## Cs₃BiSb₂S₆ (P-1)
ML-DFT-r2SCAN results
clamped-ion dielectric permittivity ε(∞): 5.17

## Rb₄In₅As₅Se₃S₅ (Cm)
ML-r²SCAN and r²SCAN+rVV10 results
clamped-ion dielectric permittivity ε(∞): 6.10

## Al₂Ti₃Si₂O₁₃ (P31m)
ML-DFT-HSE06 results
clamped-ion dielectric permittivity ε(∞): 3.66

## CrNb₃(VO₄)₆ (P3m1)
ML-r²SCAN+U and HSE06 results
clamped-ion dielectric permittivity ε(∞): 4.29